{"compound": "ThCdV2O8", "space_group": "I-4m2", "method": "ML-r2SCAN meta-GGA", "effective mass (holes) [m_0]": 4}
{"compound": "a-La0.9Ca0.1O1.24N0.14/Ge interface", "method": "ML-r2SCAN with hybrid band edges", "remark": "a learned potential made the glass; this method failed a lab check", "conduction band offset of the insulator with respect to the semiconductor [eV]": 2.0}